crystal, method, remark, dielectric constant κ (static)
a-Ge42Sb17Se41, ML-r2SCAN, a learned potential made the glass, 23.6
amorphous 90.7SiO2·6.2TiO2·3.1Li2O, ML-r2SCAN, a learned potential made the glass, 4.33
a-Si0.62Mg0.38O0.932N0.459, ML-r2SCAN, a learned potential made the glass, 8.0
amorphous 79ZnO·12WO3·9HfO2, ML-r2SCAN, a learned potential made the glass, 15.0
a-In4Ge25As19Se52, ML-r2SCAN, a learned potential made the glass, 11.8
amorphous 40In2O3·20Al2O3·13.9Ga2O3·26.1ZnO, ML-r2SCAN, a learned potential made the glass, 13.2
amorphous Zn70Sb17Hf13 oxide, ML-r2SCAN, a learned potential made the glass, 14.8
amorphous 79.5HfO2·20.5Sc2O3, ML-r2SCAN, a learned potential made the glass, 19.8
amorphous Si91Na9 oxide, ML-r2SCAN, a learned potential made the glass, 4.32
amorphous 39La2O3·35B2O3·26P2O5, ML-r2SCAN, a learned potential made the glass, 11.5
amorphous Pd67Nb33 oxide, ML-r2SCAN, a learned potential made the glass, 19.6
amorphous 43.2TeO2·13.6La2O3·23.9ZrO2·19.3HfO2, ML-r2SCAN, a learned potential made the glass, 18.8